Estimated by a model fitted to DFT

According to surrogate DFT-HSE06, the silicon–calcium complex (Si_O–Ca_Zr) in monoclinic zirconium dioxide has a binding energy (positive if they attract) (Ca_Zr(-2) + Si_O(+4) → Ca_Zr–Si_O(+2)) of 2.44 eV.
According to ML-DFT-HSE06, Cl on C's site next to Cl on C's site in 4H-SiC in P63mc has a binding energy (positive if they attract) (Cl_C(+2) + Cl_C(+2) → Cl_C–Cl_C(+4)) of -0.75 eV.
According to ML-estimated DFT-HSE06, the copper–beryllium complex (Cu_i–Be_Si) in alpha-quartz silica (remark: shallow levels aren't counted) has a transition level below conduction band (+1/0) of 5.54 eV.
At the ML-predicted DFT-r2SCAN level, diffusion of interstitial molybdenum in α-quartz germania (2+ charge state) shows a migration barrier of 1.24 eV.
According to surrogate DFT-HSE06, the tin–carbon complex (Sn_Al–C_O) in sapphire (aluminum oxide) (remark: shallow levels aren't counted) has a transition level above valence band (-1/-3) of 7.14 eV.
At the ML-DFT-r2SCAN level, diffusion of interstitial zirconium in gallium nitride (GaN) (4+ charge state) shows a migration barrier of 1.71 eV.
At the ML-DFT-HSE06 level, the tungsten–aluminum complex (W_Ga–Al_Ga) in beta-gallium(III) oxide (remark: shallow levels aren't counted) shows a transition level above valence band (+1/0) of 3.54 eV.
At the ML-DFT-HSE06 level, the fluorine–scandium complex (F_i–Sc_Hf) in polar orthorhombic hafnia in Pca21 (remark: shallow levels aren't counted) shows a transition level above valence band (0/-1) of 1.45 eV.
According to ML-estimated DFT-HSE06, Te on O's site next to Te on O's site in bixbyite In2O3 in Ia-3 (remark: shallow levels aren't counted) has a transition level above valence band (+4/+2) of 0.87 eV.
At the ML-DFT-HSE06 level, the lanthanum–gallium complex (La_Ca–Ga_Ca) in α-calcium fluoride shows a binding energy (positive if they attract) (Ga_Ca(+1) + La_Ca(+1) → Ga_Ca–La_Ca(+2)) of -0.15 eV.
According to estimated DFT-HSE06, the tin–copper complex (Sn_Si–Cu_Hf) in hafnium silicate (HfSiO4) in I41/amd has a binding energy (positive if they attract) (Fermi level at mid-gap) of 0.48 eV.
At the estimated DFT-HSE06 level, Cl on O's site next to interstitial Li in wurtzite ZnO in P63mc shows a binding energy (positive if they attract) (Fermi level at the valence band's top) of -0.43 eV.
According to ML-DFT-HSE06, the yttrium–tin complex (Y_Ge–Sn_Ge) in germanium (Ge) has a binding energy (positive if they attract) (between neutral defects) of -0.12 eV.
According to ML-DFT-HSE06, the magnesium–carbon complex (Mg_Si–C_Si) in beta-silicon nitride in P63/m has a binding energy (positive if they attract) (C_Si(0) + Mg_Si(-2) → C_Si–Mg_Si(-2)) of 0.62 eV.
At the surrogate DFT-r2SCAN level, v_Sc-mediated Mo_Sc diffusion in bixbyite scandia (2- charge state) shows a migration barrier of 3.08 eV.
At the ML-DFT-r2SCAN level, diffusion of interstitial nickel in diamond-cubic carbon (1+ charge state) shows a migration barrier of 0.34 eV.
At the ML-predicted DFT-HSE06 level, C on O's site next to P on O's site in hexagonal La2O3 in P-3m1 shows a binding energy (positive if they attract) (between neutral defects) of 2.36 eV.
According to estimated DFT-HSE06, Fe on Zn's site next to interstitial Cr in InGaZnO4 in P2/m (an ordered alloy) has a binding energy (positive if they attract) (Fermi level at the valence band's top) of -1.2 eV.
According to ML-DFT-HSE06, a vanadium-for-germanium substitution adjacent to an aluminum-for-silicon substitution in zinc-blende Si0.5Ge0.5 in F-43m (modeled as an ordered alloy) has a binding energy (positive if they attract) (Al_Si(-1) + vanadium_Ge(+1) → Al_Si–vanadium_Ge(0)) of 0.54 eV.
According to surrogate DFT-HSE06, the hydrogen–lanthanum complex (H_i–La_Ga) in gallium phosphide (GaP) (remark: shallow levels aren't counted) has a transition level above valence band (+1/-1) of 1.37 eV.
According to ML-predicted DFT-HSE06, Zn on Ga's site next to interstitial F in zinc-blende GaAs in F-43m (remark: shallow levels aren't counted) has a transition level above valence band (0/-2) of 0.61 eV.
According to surrogate DFT-HSE06, Se on O's site next to Si on Ti's site in rutile TiO2 in P42/mnm (remark: shallow levels aren't counted) has a transition level above valence band (+4/+2) of 0.89 eV.
At the estimated DFT-HSE06 level, the copper–tungsten complex (Cu_i–W_Mo) in molybdenite (molybdenum disulphide) in P63/mmc (remark: shallow levels aren't counted) shows a transition level above valence band (0/-1) of 1.42 eV.
At the ML-predicted DFT-HSE06 level, the sodium–carbon complex (Na_i–C_O) in ordered Hf0.5Zr0.5O2 in Pc (modeled as an ordered alloy) shows a binding energy (positive if they attract) (C_O(0) + Na_i(+1) → C_O–Na_i(+1)) of 0.37 eV.